Surrogate-model predictions

We ran ML-predicted r²SCAN+rVV10 on tetragonal Cu₂ZnSnS₄ (001) deposited on tetragonal Si₃Ge (110) [diamond structure (100)] and found that its interfacial work of separation is 1.46 J/m^2.

We ran ML-predicted r²SCAN+rVV10 on orthorhombic NiSi (111) deposited on tetragonal SnO₂ (101) (remark: this method failed a lab check: work of separation) and found that its interfacial work of separation is 2.39 J/m^2.

When Zr (0001)/BeAl₂O₄ (101) is calculated with ML-predicted r²SCAN+rVV10 (remark: this method failed a lab check: a work of adhesion's change between two substrates), the interfacial work of separation is 2.27 J/m^2.

When hexagonal Nb₂GaC (10-10) deposited on TaN (10-10) [P-6m2] is calculated with ML-predicted r²SCAN+rVV10, the interfacial work of separation is 1.92 J/m^2.